orthorhombic MgSr3Te4 in Amm2 by ML-r2SCAN+rVV10 → vibrational free energy F_vib at T = 50 K 18.6 meV per atom